{"formula": "antimony-tellurium glass (54 at.% Sb and 46 at.% Te)", "xc": "an ML model of a learned potential", "density [g/cm³]": 6.09}
{"formula": "Ga₁₅.₃Si₁₃.₄Y₈.₆O₆₂.₇ glass", "xc": "an ML model of a learned potential", "density [g/cm³]": 3.72}
{"formula": "amorphous Mg62Ta38 oxynitride with 20% N", "xc": "an ML model of a learned potential", "density [g/cm³]": 5.61}
{"formula": "germanium-silicon-sulfur glass (32 at.% Ge, 30 at.% Si and 38 at.% S)", "xc": "an ML model of a learned potential", "density [g/cm³]": 2.93}
{"formula": "Al₁₆.₆Si₁₀.₈Ti₈.₇O₆₃.₉ glass", "xc": "an ML model of a learned potential", "density [g/cm³]": 2.87}
{"formula": "amorphous S40Al25Mg23Ti12 oxide", "xc": "an ML model of a learned potential", "density [g/cm³]": 2.90}
{"formula": "amorphous Si46Sc45Al9 oxynitride with 17% N", "xc": "an ML model of a learned potential", "density [g/cm³]": 3.11}
{"formula": "amorphous As96Sc4 oxide", "xc": "an ML model of a learned potential", "density [g/cm³]": 3.52}
{"formula": "Si₂₉Y₃.₉Al₂.₅O₅₈.₈N₅.₈ glass", "xc": "an ML model of a learned potential", "density [g/cm³]": 2.63}
{"formula": "silicon-antimony-tellurium glass (14 at.% Si, 13 at.% Sb and 73 at.% Te)", "xc": "an ML model of a learned potential", "density [g/cm³]": 5.24}
{"formula": "amorphous Ge26As32Ga6Se36", "xc": "an ML model of a learned potential", "density [g/cm³]": 4.63}
{"formula": "Sr-doped SiO₂ glass (11 cation % Sr)", "xc": "an ML model of a learned potential", "density [g/cm³]": 2.45}
{"formula": "amorphous Si91Y6Al3 oxide", "xc": "an ML model of a learned potential", "density [g/cm³]": 2.34}
{"formula": "SiO2-Y2O3-Ta2O5 glass (molar ratio 84.4:9.8:5.8)", "xc": "an ML model of a learned potential", "density [g/cm³]": 3.19}
{"formula": "Si₂₉.₅Mg₆.₉O₅₉.₂N₄.₅ glass", "xc": "an ML model of a learned potential", "density [g/cm³]": 2.38}
{"formula": "Si₂₅.₁Sr₁₃.₄Y₃.₃O₃₇.₂N₂₀.₉ glass", "xc": "an ML model of a learned potential", "density [g/cm³]": 3.57}
{"formula": "amorphous Sb59Al23Ti18 oxide", "xc": "an ML model of a learned potential", "density [g/cm³]": 4.20}
{"formula": "amorphous Y48Si36Sc16 oxynitride with 6% N", "xc": "an ML model of a learned potential", "density [g/cm³]": 4.10}
{"formula": "silicon-selenium glass (23 at.% Si and 77 at.% Se)", "xc": "an ML model of a learned potential", "density [g/cm³]": 3.35}
{"formula": "Mg₂₃.₁Si₁₆.₆Y₃.₉O₄₅.₁N₁₁.₃ glass", "xc": "an ML model of a learned potential", "density [g/cm³]": 3.11}
{"formula": "amorphous Sr59As34Al7 oxide", "xc": "an ML model of a learned potential", "density [g/cm³]": 4.20}
{"formula": "amorphous Ge11Si11Te55Se23", "xc": "an ML model of a learned potential", "density [g/cm³]": 4.67}
{"formula": "Si₂₄.₉Al₆.₁Ta₅O₄₈.₆N₁₅.₃ glass", "xc": "an ML model of a learned potential", "density [g/cm³]": 3.36}
{"formula": "amorphous Al70Se22Ti8 oxide", "xc": "an ML model of a learned potential", "density [g/cm³]": 3.32}